Estimates for ideal, clean interfaces

At the ML-predicted r²SCAN+rVV10 level, rock-salt NdSb(100) with a trigonal Sc2C(01-11) overlayer shows an ideal work of separation of 1.36 J m-2.